compound  method  interface energy [J/m²]
Mo–diamond(110) interface  ML-DFT (r2SCAN)  3.89